{"compound": "RbCo5S8", "space_group": "No. 12", "system": "(001) face", "method": "an ML model of the study of adsorption in HSE06 (starting from r²SCAN+rVV10's structures)", "E_ads(H) from HSE06 [eV]": -0.22}
{"compound": "Hg2SbSe3Br3Cl3", "space_group": "No. 14", "method": "ML-r²SCAN+rVV10", "isotopically pure average lattice thermal conductivity at 300 K (r2SCAN, BTE) [W/mK]": 0.41}
{"compound": "Co2TiSn", "space_group": "No. 51", "system": "Co–Sn antisite pair, charge: 0", "method": "ML-r²SCAN", "formation energy of a pair of neighbouring anti-site defects [eV]": 1.67}
{"compound": "K4Sr3Bi(CO3)4SF3", "space_group": "No. 25", "method": "ML-r²SCAN", "ΔEf [eV per atom]": -2.32}
{"compound": "GdIn3Fe3O12", "space_group": "No. 13", "system": "(110) face, from the bulk band edges", "method": "ML-HSE", "ionisation energy [eV]": 6.82}
{"compound": "BaDyAgTe3", "space_group": "No. 63", "method": "ML-r²SCAN+rVV10, quasi-harmonic to first order", "average linear CTE at 300 K (r2SCAN) [10⁻⁶/K]": 15.6}
{"compound": "CuS2/AlGaN2 (0001) metal-semiconductor junction", "method": "ML-r²SCAN with HSE06 band edges", "remark": "this method failed a lab check", "n-SBH [eV]": 1.42}
{"compound": "zirconium", "space_group": "No. 194", "system": "dilute Ge dopant", "method": "ML-r²SCAN", "enthalpy of dissolution of the solute from its elemental form [eV]": -1.07}